Q: What does ML-r²SCAN give for K2Mo2O7 (space group C2/m)?
A: The static dielectric constant is 6.37.

Task: estimate the ML-r²SCAN result for orthorhombic Cs₄In₃N₄F₁₁ (space group Pnma, orthorhombic).
Answer: static dielectric constant 7.2